ML estimates (not calculations):

[ML-DFT (r2SCAN)] Sc₃Hf₃Ru₄Ni₂ (space group Pmm2): electron-phonon resistivity at 300 K = 8.3 uOhm cm
[ML-r2SCAN+rVV10] P4/mbm V3B2(201) on F-43m InP(110) (remark: this method failed a lab check): ideal work of separation = 2.39 J m⁻²
[ML-DFT (r2SCAN)] Sb in Mo at 550 K: grain boundary segregation free energy = -1.15 eV
[an ML model of a dielectric-dependent hybrid with spin–orbit coupling] β-In₀.₅Ga₁.₅O₃/β-Al₀.₇₅In₀.₂₅GaO₃ heterojunction, (2̄01) orientation, at the in-plane lattice constant of β-Al₀.₇₅In₀.₅Ga₀.₇₅O₃ (remark: this method failed a lab check): E_c(β-Al₀.₇₅In₀.₂₅GaO₃) - E_c(β-In₀.₅Ga₁.₅O₃) = 0.56 eV